Every entry in this file is a machine-learned estimate of what the listed functional would return, not a calculated or measured result. Some random noise has been added.

In the case of the defect in diamond cubic Si (Fd-3m) made by adding one H atom in an interstitial position to the dopant-decorated vacancy Mg3V, the sequential binding energy (energy with which the preformed neutral cluster holds one further neutral interstitial) from estimated DFT-HSE06 is 1.91 eV.
Going by estimated DFT-r2SCAN, the relaxed film-substrate work of separation for the W(110)/MoSi2(101) boundary decorated with O at 4.9 atoms per nm² (remark: not checked against measurements) should be 2.04 J/m2.
The interface segregation energy (referenced to the dopant inside the semiconductor, negative if the best interface site attracts it) obtained with estimated DFT-r2SCAN for an extra Ag atom between lattice sites at the interface of Ir2Si on Si(111) (remark: an idealized interface) is -2.30 eV.
The estimated DFT-HSE06 functional places the incremental binding energy (separate cluster and interstitial minus the combined complex, all neutral) for the CV cluster in diamond-cubic Ge after capturing a single Au interstitial at about 4.6 eV.
Estimated DFT-r2SCAN segregation energy (final minus initial energy as the dopant leaves the semiconductor interior for the best interface site) for interstitial Sc at an interface site in the Ti2Ga3 (relaxed from COD 1522704)/Si(001) stack (remark: an idealized interface): -1.71 eV.
In the case of La on Si's site next to Zn on Ge's site in zinc-blende SiGe (F-43m, an ordered alloy), the binding energy Eb (positive = bound) for neutral defects from estimated DFT-HSE06 is 1.3 eV.
Estimated DFT-HSE06 puts the complex binding energy for neutral pair from neutral constituents (isolated defects minus complex) for a selenium–chromium defect pair (Se_O–Cr_Ce) in ceria (ceric oxide) at about 2.13 eV.
Checked the estimated DFT-HSE06 binding energy (neutral defects, positive means attraction) for S_Ge-Fᵢ in zinc blende SiGe (an ordered alloy) and got 2.5 eV.
We consider a defect pair of a F substitutional on Ge and a Si-site vacancy in zincblende Si0.5Ge0.5 (ordered alloy), for which the estimated DFT-HSE06 Eb (neutral defects, energy cost of separating the pair) is 2.2 eV.
For the impurity-modified work of separation of the Rh(001)/AlF3(10-10) stack with F at an areal density of 10.0 nm^-2 between the layers (remark: this method failed a lab check: a work of adhesion's change between two substrates), estimated r2SCAN+rVV10 yields about 0.3 J/m2.
Estimated r2SCAN+rVV10 predicts the relaxed work of separation (cost per unit area of detaching the film, with the impurity on the more favourable face) for an overlayer of Zn(0001) on W-terminated WC(0001) with H impurities at 2.0e14 cm⁻² at the buried interface (remark: this method has passed no lab check, and failed one on pairs that react) to be 2.7 J/m2.
Estimated DFT-HSE06 puts the binding energy of the complex (energy released on pairing) for neutral defects for a C atom occupying an O lattice site neighboring a Si atom occupying an O lattice site (C<sub>O</sub>–Si<sub>O</sub>) in cubic Y<sub>2</sub>O<sub>3</sub> at about 2.5 eV.
Note that the estimated DFT-HSE06 pair binding energy (isolated defects minus complex) for neutral defects for Cu on Si's site next to La on Ge's site in zinc-blende SiGe (F-43m, an ordered alloy) is 1.84 eV.
At the estimated DFT-HSE06 level, the pair binding energy (positive means attraction) for neutral defects for the V_{O}–Pd_{Zn} center in wurtzite zinc monoxide (P6_3mc, hexagonal) is 1.8 eV.
Estimated DFT-HSE06 puts the Eb for neutral defects (positive means attraction) for a cadmium atom occupying a zinc lattice site neighboring aluminum at an interstitial site (Cd_Zn–Al_i) in cubic ZnSe at 0.70 eV.
For reference, the estimated DFT-HSE06 Eb (isolated defects minus complex) for neutral defects for a pair made of carbon substituting for titanium and arsenic substituting for strontium in tetragonal strontium titanate is about 1.66 eV.
System: one Ag atom in an interstitial position at the interface of NbC on Si(001) (remark: an idealized interface); functional: estimated DFT-r2SCAN; segregation energy (energy change on moving the dopant from inside the semiconductor to its most stable interface site): -1.9 eV.
The predicted Eb for neutral defects (positive means attraction) for a titanium–manganese defect pair (Ti_i–Mn_i) in Si2N2O (Cmc2_1, #36), using estimated DFT-HSE06, is 2.70 eV.
